Task: estimate the ML-DD-RSH-CAM result for N on O's site in NaPbB5O9 (P21/c) (remark: further charges may be stable).
Answer: ε(0/-) − E_v 2.81 eV

Q: What does ML-r2SCAN give for a (104)-oriented surface of Sc3NbPd4 (P4/mmm, #123)?
A: The surface energy σ is 1.38 J m⁻².

Task: estimate the ML-r2SCAN result for Mo3W10C13 (P-6, #174).
Answer: formation energy from the elements -0.13 eV atom⁻¹

Task: estimate the ML-r²SCAN+rVV10 result for Os(0001) on TiO2-ended SrTiO3(001) (cubic perovskite structure) (remark: this method failed a lab check).
Answer: work of separation 1.76 J m⁻²

Task: estimate the ML-r2SCAN result for Sc4Ti2N3Br3 (C2/c, #15).
Answer: formation energy from the elements -1.63 eV atom⁻¹

Task: estimate the ML-HSE06 result for Ca4O(SO4) (I-4, #82).
Answer: estimated E_gap 3.91 eV

Q: What does ML-r2SCAN give for Mg2OTe (P-4m2, #115) (at 300 K)?
A: The isotope-pure lattice thermal conductivity (LTC) is 8.9 W/m-K.

Task: estimate the ML-r²SCAN on a learned potential's paths result for Cu vacancy hopping in Lu2CuSn4O12 (Pbca, #61) (ion charge: 2, path: the easiest).
Answer: activation energy for migration 2.22 eV

Task: estimate the ML-r2SCAN result for Sr4PdGa (C2/c, #15).
Answer: electron-phonon resistivity at 300 K 74 μΩ-cm

Task: estimate the ML-r²SCAN+rVV10 result for RbAcS2 (R-3m, #166).
Answer: m_h* 1.79 m_0

Q: What does ML-r²SCAN+rVV10 with HSE06 band edges give for Sr (0001)/PbO (100) (remark: this method failed a lab check)?
A: The φ_Bn is 0.16 eV.

Q: What does ML-r2SCAN give for Zr7Ti7V7Zn8InAg6 (P4/mmm, #123)?
A: The compression modulus is 110 GPa.

Q: What does ML-r2SCAN give for Hf3Zr3Sc2Mn16 (I-4, #82)?
A: The estimated E_gap is 0.00 eV.

Task: estimate the ML-r2SCAN result for amorphous Fe37P29Co25B9 (remark: a learned potential made the glass).
Answer: formation energy per atom -0.16 eV atom⁻¹

Task: estimate the ML-HSE06 + SOC result for a ZnTe/InAlSb (In content 25%) heterostructure on a (110) Al0.75Ga0.25Sb substrate (remark: this method failed a lab check).
Answer: E_c(In0.25Al0.75Sb) - E_c(ZnTe) -0.03 eV

Q: What does ML-r2SCAN give for crystalline SiC on top of a-ZrO2, with 7 O/nm² at the interface (remark: a learned potential made the glass; this method failed a lab check)?
A: The effective work function is 3.84 eV.

Task: estimate the ML-HSE06 + SOC result for a GaAs/AlGaAs (Al content 81.25%) heterostructure on a (001) AlAs substrate (remark: this method failed a lab check).
Answer: E_v(GaAs) - E_v(Al0.8125Ga0.1875As) 0.49 eV

Q: What does ML-r2SCAN give for an isolated Cr impurity in fcc Al?
A: The heat of solution with respect to the pure elemental solute is -0.38 eV.

Q: What does ML-r²SCAN+D3 give for glassy Te-As-Si-Se (21 at.% As, 19 at.% Si and 7 at.% Se, balance Te) (remark: a learned potential made the glass)?
A: The formation energy per atom is 0.03 eV atom⁻¹.

Q: What does ML-r²SCAN+rVV10 give for TlBiCl14 (P4_1, #76)?
A: The m_h* is 9.8 m_0.

Task: estimate the ML-HSE06 result for N on the O site (N_O) in BaSr4Au2O8 (I4/mmm, #139) (remark: further charges may be stable).
Answer: ε(0/-) − E_v 2.23 eV

Q: What does ML-HSE06 give for RbIn4I5 (I4/m, #87)?
A: The estimated E_gap is 2.14 eV.

Q: What does ML-r2SCAN give for SrGe(GaO3)2 (R-3, #148)?
A: The static relative permittivity is 10.8.

Task: estimate the ML-r2SCAN result for a (30-1)-oriented surface of Sn2ZrO6 (C2/c, #15).
Answer: ionization energy 7.45 eV